Zn3Ti2 in P-3m1
functional: ML-DFT (r2SCAN)
electrical resistivity at 300 K: 54 micro-ohm cm

SnAg5Sr6 in Cmmm
functional: ML-DFT (r2SCAN)
estimated energy gap: 0.0 eV

amorphous Si65Y20Al15 oxide
functional: ML-hybrid DFT (HSE06)
remark: a learned potential made the glass
estimated band gap (tail states included): 5.8 eV

Nb2ZrZnO8 in P2, H_i
functional: ML-r²SCAN with HSE06 band edges
remark: further charges may be stable
charge-state transition level (-1/0) referenced to the VBM: 4.4 eV

V in I4/mmm, dilute-limit Pd incorporation
functional: ML-DFT (r2SCAN)
ΔH_sol (elemental solute reference): -0.9 eV

MnCr3Nb2 in R-3m, (20-25) facet
functional: ML-DFT (r2SCAN)
vacuum work function: 3.9 eV

interface of PbHfO3 with KNbO3 (substrate: Ca0.5Pb0.5TiO3(001))
functional: an ML model of a dielectric-dependent hybrid + SOC
remark: this method failed a lab check
conduction-band edge of the second layer above that of the first layer: -1.0 eV

Mg2HgSe3 in Cc, Al on Mg's site
functional: ML-r²SCAN+rVV10 with HSE06 band edges
remark: further charges may be stable
charge-state transition level (0/+1) referenced to the VBM: 2.2 eV

monolayer MoSSe (S side down) on Sn(100)
functional: ML-r²SCAN+rVV10 with HSE06 band edges
remark: this method failed a lab check
Schottky barrier Φn: 0.3 eV

Mn2WO5 in P21/c
functional: ML-DFT (r2SCAN)
formation enthalpy: -2.1 eV atom⁻¹

CoPtGa2O6 in Pcca, at 300 K
functional: ML-r²SCAN+U
κ_lat without phonon-isotope scattering: 13 W m⁻¹ K⁻¹

a-Hf0.5Lu0.38Al0.12OxNy (N/(N+O) = 0.31)
functional: ML-DFT (r2SCAN)
remark: a learned potential made the glass
static dielectric constant: 19

interface of AlGaN (Al fraction 0.75) with InGaN (In fraction 0.0625) (substrate: AlN(0001))
functional: ML-HSE06 + SOC
remark: this method failed a lab check
conduction-band edge of the second layer above that of the first layer: -1.2 eV

Ca21B6N20 in P2, V_N^0, in the nitrogen-rich limit
functional: ML-DFT (r2SCAN)
formation energy: 0.9 eV

Pb3(PO4)2 in P3
functional: ML-hybrid DFT (HSE06)
estimated energy gap: 4.7 eV

AgFrPSe3 in C2/m
functional: ML-hybrid DFT (HSE06)
estimated energy gap: 2.1 eV